# Machine-learning estimates

As4Ba3In2 (No. 15) by ML-HSE06 → estimated bandgap 1.4 eV